Surrogate-model predictions

According to ML-estimated r2SCAN+rVV10, AgScSe2(10-12) [P-3m1] covered by PbTe(111) [Fm-3m] has a work of separation W_sep of 0.45 J m⁻².